Estimates from a network trained on simulations (not simulated directly).

- amorphous Hf65Te30La5 oxide: ML-r2SCAN+rVV10 (remark: a learned potential made the glass) mass density 7.73 g cm⁻³
- ordered Sn₀.₇₅Si₀.₂₅S (Pmn2₁): ML-HSE06 predicted band gap 1.13 eV
- bilayer ScCl3: ML-r2SCAN+rVV10 (remark: this method failed a lab check) ideal work of separation 0.162 J m-2
- ZrBaS₃ (Pm3̄m): ML-r2SCAN and r2SCAN+rVV10 ε(0) 84
- Zn(NH₃)CO₃ (Pna2₁), nitrogen antisite on the oxygen site (N_{O}): ML-HSE06 (remark: further charges may be stable) (0/-) CTL above the VBM 2.86 eV
- ScNiSb (100) [F4̄3m]/HfO₂ (111) [Fm3̄m] heterojunction: ML-r2SCAN+rVV10 with HSE06 band edges valence-band offset (film minus the substrate) 4.26 eV
- K2NbBr2Cl4 (C2/m): ML-HSE06 predicted band gap 1.58 eV
- amorphous SiO₂–HfO₂ dielectric stack incorporating a layer of Dy–U–O with cation fractions of 50% Dy and 50% U: ML-r²SCAN (remark: a learned potential made the glass; this method failed a lab check; the HfO2 is largely crystalline) shift in threshold voltage -0.189 V
- VFe4Au (Cmmm): ML-r²SCAN ħω_p 4.49 eV
- Ag₂Sb₃Sn₄ (P2₁/c): ML-r²SCAN ħω_p 3.49 eV
- TlI₂F₁₂H (I4/mcm): ML-r²SCAN CBM effective mass 1.68 m0
- ordered LiTa₁.₅Nb₁.₅O₈ (Cm), (0 1 0) slab: ML-r2SCAN+rVV10 ionisation energy 7.17 eV
- Co₆Mn₄CrVB₆ (Pm): ML-r²SCAN ΔH_f -0.36 eV atom⁻¹
- SnZnNa₂SeS₃ (P1): ML-HSE06 with spin-orbit coupling where it matters, averaged at 300 K, over all directions direction-averaged hole mass from HSE06 1.09 m0
- CoCr₂Ge (Ama2): ML-r²SCAN ħω_p 2.23 eV
- Al₄MnZnS₈ (R3m): ML-r²SCAN shear modulus μ 41.9 GPa
- orthorhombic TiEu₂O₅: ML-r2SCAN+U and HSE06 ε_inf 4.16
- SrSc2TlBr6Cl5 (P65): ML-r2SCAN+rVV10 predicted band gap 1.99 eV
- Sn₂GaZn₂LaSb₆ (P4mm), (1 0 1) slab: ML-r²SCAN electron work function 4.35 eV
- BeO (112̄0) [P6₃mc]/LaScO₃ (100) [Pnma] heterojunction: ML-r2SCAN+rVV10 with HSE06 band edges valence-band offset (film minus the substrate) -0.51 eV
- largely disordered La–a-Al₂O₃ interface: ML-r²SCAN (remark: a learned potential made the glass) work of separation W_sep without relaxation 3.67 J m-2
- crystalline MoW–a-Al₂O₃ interface, with 7 interfacial O atoms per nm²: ML-r²SCAN (remark: a learned potential made the glass) work of separation W_sep without relaxation 1.69 J m-2
- Be₃Pt–a-SiO₂ interface: ML-r²SCAN (remark: a learned potential made the glass) work of separation W_sep without relaxation 2.13 J m-2
- In₀.₈₁₂₅Ga₀.₁₈₇₅As₀.₅₆₂₅P₀.₄₃₇₅/In₀.₀₆₂₅Al₀.₂₅Ga₀.₆₈₇₅As interface on a (001) GaAs substrate: ML-HSE06 + spin-orbit coupling (remark: this method failed a lab check) conduction-band offset (second layer minus the first layer) 0.49 eV